ML-r2SCAN and r2SCAN+rVV10 predicts that MgSiSb2 (I-42d) has an ε(0) of 12.4.
ML-r2SCAN gives a dilute Se impurity in Ir (Im-3m) a solution energy relative to the elemental solute of 2.77 eV.
ML-r2SCAN+rVV10 gives C7H4N2O2Se (P21) an electron effective mass m* of 5.6 m_0.
ML-r2SCAN gives BiZnRaSbO6(11-20) surface (R3) a surface energy of 0.87 J/m².